A fitted model's guesses for possibly hypothetical materials.

Q: What does ML-r²SCAN+rVV10 give for BaPbCl4 (space group C2/m)?
A: The electron effective mass is 0.75 electron masses.

Task: estimate the ML-r²SCAN+rVV10 result for ZnGaInTe2S2 (space group P1, triclinic).
Answer: electron effective mass 0.244 electron masses

Task: estimate the ML-r²SCAN result for NbSbO5 (space group P-1, triclinic).
Answer: electron effective mass 0.92 electron masses

Task: estimate the ML-r²SCAN+rVV10 result for CsCaPSe4 (space group P21/m).
Answer: electron effective mass 0.73 electron masses

Q: What does ML-r²SCAN+rVV10 give for Tl2BaGeTe4 (space group I-42m)?
A: The electron effective mass is 0.37 electron masses.

Q: What does ML-r²SCAN, without spin-orbit coupling, over all directions give for PbGeO4 (space group I41/a, tetragonal)?
A: The electron effective mass is 0.179 electron masses.

Q: What does ML-r²SCAN give for Sr9Sn2Te2Cl4O15 (space group F-43m, cubic)?
A: The electron effective mass is 1.04 electron masses.

Q: What does ML-r²SCAN give for KBaRhO3 (space group Pcca)?
A: The electron effective mass is 3.6 electron masses.

Task: estimate the ML-r²SCAN+rVV10 result for ordered Ba0.5Ca0.5S (space group P63/mmc, hexagonal).
Answer: electron effective mass 0.50 electron masses

Q: What does ML-r²SCAN give for Ba5Sr2O5(O2)2 (space group P-1, triclinic)?
A: The electron effective mass is 0.99 electron masses.

Q: What does ML-r²SCAN give for Na5SnP3 (space group P21/c, monoclinic)?
A: The electron effective mass is 0.49 electron masses.

Task: estimate the ML-r²SCAN+rVV10 result for RaInI4 (space group P2/m, monoclinic).
Answer: electron effective mass 0.89 electron masses

Q: What does ML-r²SCAN+rVV10 give for Ra3Cu3SnBi6O17 (space group P21, monoclinic)?
A: The electron effective mass is 5.2 electron masses.

Q: What does ML-r²SCAN give for Ra3LiHf2Mg2AlO11 (space group C2/m, monoclinic)?
A: The electron effective mass is 0.80 electron masses.

Task: estimate the ML-r²SCAN+rVV10 result for Ho2ScI3Cl6 (space group Pna21).
Answer: electron effective mass 10.8 electron masses

Q: What does ML-r²SCAN+rVV10 give for RbNaBeCl4 (space group P21/m)?
A: The electron effective mass is 0.43 electron masses.

Q: What does ML-r²SCAN+rVV10 give for La(NO3)3 (space group P21/c, monoclinic)?
A: The electron effective mass is 5.8 electron masses.

Q: What does ML-r²SCAN+rVV10 give for Cs2TiBr6 (space group Fm-3m, cubic)?
A: The electron effective mass is 3.5 electron masses.

Task: estimate the ML-r²SCAN+rVV10 result for Fr2KNbSe4 (space group I-42m, tetragonal).
Answer: electron effective mass 1.15 electron masses

Q: What does ML-r²SCAN+rVV10 give for SbAs8P7 (space group Pnma)?
A: The electron effective mass is 0.54 electron masses.

Q: What does ML-r²SCAN+rVV10 give for GeTe2 (space group C2, monoclinic)?
A: The electron effective mass is 0.43 electron masses.

Task: estimate the ML-r²SCAN+rVV10 result for C15H15N3O3Se (space group P-1, triclinic).
Answer: electron effective mass 6.7 electron masses

Q: What does ML-r²SCAN give for La3LuNiAgAuO10 (space group Immm)?
A: The electron effective mass is 1.64 electron masses.

Q: What does ML-r²SCAN give for RbTl2F3 (space group P-3m1)?
A: The electron effective mass is 0.53 electron masses.